| formula | space group | theory | worst-axis ρ_0λ [×10⁻¹⁶ Ω m²] |
|---|---|---|---|
| monoclinic Hf2Al9Pd4Au3 | Pm, monoclinic | ML-r²SCAN | 47.0 |